Estimates, from a fitted model

For each compound: ML-estimated transverse velocity [km/s]; ML-estimated formation enthalpy [eV per atom]; ML-estimated modulus of elasticity [GPa]
RbAgSe = 1.63 -0.79 37
CoLuSb = 2.30 -0.70 140
GaScLiCl<sub>7</sub> = 1.94 -1.9 22
Pd<sub>0.84</sub>Ru<sub>0.054</sub>Os<sub>0.006</sub>Rh<sub>0.1</sub> (No. 225) = 2.21 0.03 170
CsBr<sub>0.85</sub>I<sub>0.15</sub> = 1.37 -2.1 20
VPTe<sub>3</sub> (No. 148) = 1.75 -0.28 45
BeEr2O4 = 3.09 -3.7 180
Ga3TlN4 = 3.52 -0.32 220
Ba<sub>0.92</sub>Ni<sub>4</sub>Sb<sub>3.98</sub>Sn<sub>8.02</sub> = 2.32 -0.33 110
CdC<sub>2</sub>I<sub>4</sub>N<sub>4</sub> = 1.31 0.30 15
Zr<sub>1.12</sub>Ir<sub>0.931</sub>Pd<sub>0.049</sub>Sn<sub>0.9</sub> = 2.41 -0.9 180
ZnCa<sub>2</sub>Sb<sub>2</sub> = 2.37 -0.9 61
Fm-3m Mg2Si0.79Sn0.2P0.0006Sb0.0094 = 4.30 -0.23 100
Cu<sub>2</sub>NO = 1.70 -0.07 38
Be2Ag3Cl7 = 1.30 -1.2 17
SnZnSrO<sub>4</sub> = 3.00 -2.3 140